# Properties predicted by machine learning for possibly hypothetical materials

TlAlGeS$_3$ [P2$_1$/m, No. 11], Hf-for-Ge substitution (HfGe), under the most favorable growth conditions for the defect by ML-r²SCAN with HSE06 band edges (remark: further charges may be stable) -> defect formation enthalpy with the Fermi energy at midgap 2.49 eV